* H₂₀C₂₀N₄O₁₁ in C2: ML-r2SCAN+rVV10, quasi-harmonic to first order mean linear thermal expansion at 300 K by r2SCAN 21.2 10⁻⁶/K
* Sr₃CaRe₃WO₁₆ in Cmme: ML-r2SCAN mean linear thermal expansion at 300 K 6.8 ppm/K
* MnScZrN₃ (manganese scandium zirconium nitride) in R3m: ML-r2SCAN mean linear thermal expansion at 300 K 7.4 ppm/K
* Mn3Si in P-6m2: ML-r2SCAN, quasi-harmonic to first order mean linear thermal expansion at 300 K by r2SCAN 14.9 10⁻⁶/K
* gamma-Nb₅Si₃: ML-r2SCAN mean linear thermal expansion at 300 K 6.5 ppm/K
* GaCuO₃ (gallium copper oxide) in Pnma: ML-r2SCAN mean linear thermal expansion at 300 K 7.8 ppm/K
* Bi₆N₁₆Ge₇ in Fm-3m: ML-r2SCAN, quasi-harmonic to first order mean linear thermal expansion at 300 K by r2SCAN 8.1 10⁻⁶/K
* Mg2In8Bi9 in Pm-3: ML-r2SCAN+rVV10 mean linear thermal expansion at 300 K 11.2 ppm/K
* CdInPS in R3m: ML-r2SCAN+rVV10, quasi-harmonic to first order mean linear thermal expansion at 300 K by r2SCAN 4.2 10⁻⁶/K
* La₂PbO₅ (lanthanum lead oxide) in C2/c: ML-r2SCAN mean linear thermal expansion at 300 K 7.2 ppm/K
* VTc₂Ge (vanadium technetium germanide) in Fm-3m: ML-r2SCAN, quasi-harmonic to first order mean linear thermal expansion at 300 K by r2SCAN 7.0 10⁻⁶/K
* Ca₄Mg₆TiSi₂O₁₆ in P2₁: ML-r2SCAN, quasi-harmonic to first order mean linear thermal expansion at 300 K by r2SCAN 10.4 10⁻⁶/K
* ZrTa₂C₃ (zirconium tantalum carbide) in C2/m: ML-r2SCAN, quasi-harmonic to first order mean linear thermal expansion at 300 K by r2SCAN 5.9 10⁻⁶/K
* PrSnGe in Cmcm: ML-r2SCAN mean linear thermal expansion at 300 K 14.2 ppm/K
* SrSc₃B₁₆Ir₂₄ in Amm2: ML-r2SCAN, quasi-harmonic to first order mean linear thermal expansion at 300 K by r2SCAN 6.0 10⁻⁶/K
* LaB₂ (lanthanum boride) in Pmmn: ML-r2SCAN mean linear thermal expansion at 300 K 7.7 ppm/K